Q: What does ML-r2SCAN meta-GGA give for P$_{3}$BrCl$_{14}$ (I4/m, #87)?
A: The r2SCAN gap without the coupling is 2.22 eV.

Task: estimate the ML-r2SCAN meta-GGA result for Cd$_{3}$CaS$_{4}$ (I-42m, #121).
Answer: r2SCAN gap without the coupling 2.18 eV